Estimated by a model fitted to DFT

Compound; Theory; Remark; Result
Cmc21 MoP2(010) on R-3m CsICl2(10-11); ML-r²SCAN+rVV10; this method failed a lab check: work of separation; work of separation per unit area 0.8 J/m2
α-Co₂Si(100) deposited on tetragonal CuGaTe₂(110); ML-r²SCAN+rVV10; this method failed a lab check: work of separation; work of separation per unit area 2.32 J/m2
orthorhombic CuSe₂(010) deposited on chalcopyrite AgGaTe₂(101); ML-r²SCAN+rVV10; this method failed a lab check: work of separation; work of separation per unit area 0.32 J/m2
Pt(111) on top of V₂C(111); ML-r²SCAN+rVV10; this method has passed no lab check, and failed one on pairs that react; interface separation energy 4.55 J/m2
Sb(0001) on top of AlF₃(01−12); ML-r²SCAN+rVV10; this method failed a lab check: a work of adhesion's change between two substrates; interface separation energy 0.23 J/m2
La(001) on top of LiCl(001); ML-r²SCAN+rVV10; this method failed a lab check: a work of adhesion's change between two substrates; interface separation energy 0.34 J/m2
monoclinic InTaO₄(110) deposited on cubic TiPtGe(110); ML-r²SCAN+rVV10; -; work of separation per unit area 2.11 J/m2
cubic ScPt(110) deposited on tetragonal ScVO₄(101); ML-r²SCAN+rVV10; this method failed a lab check: work of separation; work of separation per unit area 1.94 J/m2
pyrite-type PdAs₂(110) deposited on orthorhombic NiSi(001); ML-r²SCAN+rVV10; -; work of separation per unit area 2.21 J/m2
Cmcm HfSi2(010) on I4/m Ba2CaWO6(110); ML-r²SCAN+rVV10; this method failed a lab check: work of separation; work of separation per unit area 1.84 J/m2
Pm-3m SrTl(110) on P6/mmm YSi2(10-10); ML-r²SCAN+rVV10; -; work of separation per unit area 1.49 J/m2
cubic LaZn(100) deposited on trigonal BaSb₂O₆(10-12); ML-r²SCAN+rVV10; this method failed a lab check: work of separation; work of separation per unit area 3.46 J/m2
hexagonal Hf(0001) deposited on Fe2P-type Pd₂Si(0001); ML-r²SCAN+rVV10; -; work of separation per unit area 4.37 J/m2
tetragonal Zr₃Te(110) deposited on α-Al(100); ML-r²SCAN+rVV10; -; work of separation per unit area 3.51 J/m2
trigonal Sc₂C(0001) deposited on TiO₂(110) (P4₂/mnm); ML-r²SCAN+rVV10; this method failed a lab check: work of separation; work of separation per unit area 3.48 J/m2
rhombohedral PdCoO₂(01-12) deposited on orthorhombic VB(010); ML-r²SCAN+rVV10; -; work of separation per unit area 4.13 J/m2
hexagonal LaCu₂(0001) deposited on cubic NbN(100); ML-r²SCAN+rVV10; -; work of separation per unit area 2.03 J/m2
orthorhombic Ag₃Sn(001) deposited on monoclinic Bi₂O₃(010); ML-r²SCAN+rVV10; this method failed a lab check: work of separation; work of separation per unit area 0.49 J/m2
cubic Laves phase HfMo₂(100) deposited on orthorhombic CoGe₂(111); ML-r²SCAN+rVV10; -; work of separation per unit area 4.22 J/m2
fluorite-type PtIn₂(110) deposited on antifluorite K₂S(110); ML-r²SCAN+rVV10; this method failed a lab check: work of separation; work of separation per unit area 0.7 J/m2
C2/m SrBi2O4(100) on Fm-3m Cs2TeCl6(110); ML-r²SCAN+rVV10; -; work of separation per unit area 0.18 J/m2
Pnma FeB(210) on Fm-3m PrH2(110); ML-r²SCAN+rVV10; -; work of separation per unit area 2.02 J/m2
Pm-3m ScAl3(110) on Fm-3m Co2MnSi(110); ML-r²SCAN+rVV10; -; work of separation per unit area 3.64 J/m2
tetragonal Hf₃Ge(100) deposited on tetragonal Cu₂ZnGeSe₄(001); ML-r²SCAN+rVV10; this method failed a lab check: work of separation; work of separation per unit area 2.66 J/m2
tetragonal Mo₅Si₃(100) deposited on cubic HfN(100); ML-r²SCAN+rVV10; -; work of separation per unit area 3.12 J/m2
Ti(0001) on SrF2(110) (fluorite structure); ML-r²SCAN+rVV10; this method failed a lab check: a work of adhesion's change between two substrates; interface separation energy 0.87 J/m2
orthorhombic Ta₅B₆(111) deposited on hexagonal Dy(10-10); ML-r²SCAN+rVV10; -; work of separation per unit area 3.55 J/m2
Ibam V6Si5(011) on Pnma PdGe(011); ML-r²SCAN+rVV10; -; work of separation per unit area 2.43 J/m2
α-Co₂Si(100) deposited on face-centered cubic Pd(100); ML-r²SCAN+rVV10; -; work of separation per unit area 4.27 J/m2
face-centered cubic Au(100) deposited on hexagonal CaIn₂P₂(0001); ML-r²SCAN+rVV10; this method failed a lab check: work of separation; work of separation per unit area 2.37 J/m2
rhombohedral Ni₃Se₂(11-20) deposited on orthorhombic Ag₂SO₄(111); ML-r²SCAN+rVV10; this method failed a lab check: work of separation; work of separation per unit area 1.55 J/m2
P-62m TaN(10-10) on Fm-3m CaO(100); ML-r²SCAN+rVV10; this method failed a lab check: work of separation; work of separation per unit area 1.7 J/m2